## Sr₂MnCd (P2₁)
ML-r²SCAN results
crystal density: 4.17 g/cc

## SrCaMnTiO₆ (P4mm)
ML-HSE06 results
predicted smallest direct gap: 2.28 eV

## Ga₅Si₂SbS₁₄ (Imma)
ML-HSE06 results
predicted band gap including spin-orbit coupling: 1.04 eV

## cubic Cu₃Au(100)/Na₂P₃(001) (Fmmm)
ML-r2SCAN+rVV10 with HSE06 band edges results
remark: this method failed a lab check
Schottky barrier to the valence band: 0.54 eV

## YMnInSe₃ (P2₁/m)
ML-r2SCAN+rVV10 results
crystal density: 5.01 g/cc

## Ca₃La₃TaPdRh₂ (P2/m)
ML-r²SCAN results
sound velocity v_T (shear mode): 1.71 km/s

## DyPtSb (Pnma)
ML-r²SCAN results
bare Drude plasma energy: 1.99 eV

## K₂Re₃Se₆ (C2/c)
ML-r2SCAN shifted to the HSE06 gap results
direct optical absorption onset E_onset at 1 μm⁻¹: 2.07 eV